* Ba2GeF8 (010) surface (space group C2/m): ML-r2SCAN meta-GGA surface energy 0.33 J/m²